Rough figures, taken from calculations and perturbed at random

| Compound | Space group | Case | Theory | (0/-1) thermodynamic transition level below the conduction band edge [eV] |
|---|---|---|---|---|
| HfO2 | Pca21 | Sc on Hf's site next to Ti on Hf's site | approximate HSE06 | 5.44 |